Estimates for ideal, clean interfaces

Formula & Functional & Remark & Work of separation [J/m²] \\
\hline
P-31c Ti6O(0001) on Im-3m Mo(111) & ML-predicted r²SCAN+rVV10 & - & 4.8 \\
hexagonal BaAgSb(11$\bar{2}$0)/cubic InSb(111)A & ML-predicted r²SCAN+rVV10 & - & 0.9 \\
tetragonal CoPt(100)/hexagonal TaB$_2$(10$\bar{1}$2) & ML-predicted r²SCAN+rVV10 & - & 4.1 \\
cubic Si(100)/cubic CoCr$_2$O$_4$(100) & ML-predicted r²SCAN+rVV10 & - & 3.1 \\
cubic LaBi(100)/trigonal NiTe$_2$(0001) & ML-predicted r²SCAN+rVV10 & - & 0.8 \\
hexagonal TaB$_2$(0001)/rhombohedral Y$_2$C(10$\bar{1}$4) & ML-predicted r²SCAN+rVV10 & - & 3.1 \\
orthorhombic Sb$_2$Se$_3$(100)/orthorhombic SiSe$_2$(110) & ML-predicted r²SCAN+rVV10 & - & 0.2 \\
Pm-3m AuZn(110) on P63/mmc Co(10-11) & ML-predicted r²SCAN+rVV10 & - & 3.3 \\
cubic Ca(100)/cubic SrHg(111) & ML-predicted r²SCAN+rVV10 & - & 1.2 \\
cubic SnTe(100)/cubic LiF(100) & ML-predicted r²SCAN+rVV10 & - & 0.2 \\
hexagonal TiB$_2$(10$\bar{1}$1)/cubic BaSnO$_3$(110) & ML-predicted r²SCAN+rVV10 & this method failed a lab check: work of separation & 2.9 \\
Im-3m V(111) on Fm-3m TaN(100) & ML-predicted r²SCAN+rVV10 & - & 4.5 \\
Ce(111) coating on ruthenium diboride-structured OsB$_2$(110) & ML-predicted r²SCAN+rVV10 & this method has passed no lab check, and failed one on pairs that react & 3.7 \\
cubic CdTe(100)/tetragonal BaZrN$_2$(001) & ML-predicted r²SCAN+rVV10 & - & 0.8 \\
orthorhombic Ni$_2$Ge(001)/hexagonal Ni$_3$N(10$\bar{1}$1) & ML-predicted r²SCAN+rVV10 & - & 4 \\
cubic Pt(100)/cubic InSb(110) & ML-predicted r²SCAN+rVV10 & this method failed a lab check: work of separation & 3.1 \\
tetragonal SnF$_4$(001)/tetragonal InGaAs$_2$(001) [zincblende (100)] & ML-predicted r²SCAN+rVV10 & - & 0.6 \\
Pm-3m NbO(100) on Cmc21 Sr2Nb2O7(010) & ML-predicted r²SCAN+rVV10 & this method failed a lab check: work of separation & 2.2 \\
TiSi$_2$(010) [Fddd]/hexagonal NbB$_2$(0001) & ML-predicted r²SCAN+rVV10 & - & 4.2 \\
Re(0001) coating on C40-structured NbSi$_2$(0001) & ML-predicted r²SCAN+rVV10 & this method has passed no lab check, and failed one on pairs that react & 4.5 \\
monoclinic Nb$_2$Se(001)/hexagonal YbSi$_2$(11$\bar{2}$1) & ML-predicted r²SCAN+rVV10 & - & 1.2 \\
Ir(001) coating on monoclinic tungsten trioxide-structured WO$_3$(010) & ML-predicted r²SCAN+rVV10 & this method failed a lab check: a work of adhesion's change between two substrates & 0.8 \\
hexagonal NiAs(10$\bar{1}$0)/rhombohedral Ni$_3$Se$_2$(01$\bar{1}$2) & ML-predicted r²SCAN+rVV10 & - & 1.1 \\
rhombohedral BiI$_3$(01$\bar{1}$2)/orthorhombic Ca$_3$VN$_3$(010) & ML-predicted r²SCAN+rVV10 & - & 0.7 \\